Approximate values from a learned model for materials that may not exist (not calculations)

compound  space group  method  result
tetragonal Mg5GaSn4  No. 123  ML-r2SCAN meta-GGA  solar absorptance of an opaque sample 15.6 %
Sr8HfTi7O24  I4mm  ML-r2SCAN shifted to the HSE06 gap  refractive index along the c axis at 589 nm 2.23